Surrogate-model predictions

| Crystal | Symmetry | System | Theory | Remark | Result |
|---|---|---|---|---|---|
| o-HfO2 | Pca21 | Si_Hf-N_i complex | ML-HSE06 | - | binding energy for all-neutral constituents 1.19 eV |
| SiC | P63mc | +3 state of I(C) diffusing via V(C), 4H | ML-r2SCAN | - | migration energy 5.61 eV |
| theta-Al2O3 | - | single I atom replacing O as a nearest neighbour of B on the Al sublattice | ML-HSE06 | shallow levels aren't counted | CBM-referenced depth of ε(+2/+1) 5.97 eV |
| alpha-quartz SiO2 | - | interstitial K in the first coordination shell of As substituting for Si | ML-predicted HSE06 | shallow levels aren't counted | position of the 0/-2 level above the VBM 7.1 eV |
| wurtzite GaN | - | La_Ga substitution next to Si on the N site | ML-predicted HSE06 | shallow levels aren't counted | transition level for +1/0 relative to the VBM 1.33 eV |